Parameter used for zinc hydrogen sulfate — ML-estimated refractive index: 1.60
Parameter used for Cl1.95Br0.05O — ML-estimated refractive index: 2.16